# Learned estimates of DFT results for materials that may not exist

glassy 74.2HfO2·25.8Y2O3 by ML-r2SCAN+rVV10 (remark: a learned potential made the glass) => Young's modulus 134 GPa
amorphous Zn42In32Si26 oxide by ML-r2SCAN+rVV10 (remark: a learned potential made the glass) => formation energy -2.1 eV/atom
rhombohedral NaZnSnPS (space group R3m), (0001) surface, from the bulk band edges by ML-r2SCAN+rVV10 => ionization energy 2.4 eV
amorphous Fe84B11Hf5 by ML-r2SCAN (remark: a learned potential made the glass; the modulus is about 15% above a fully relaxed glass's) => Young's modulus 150 GPa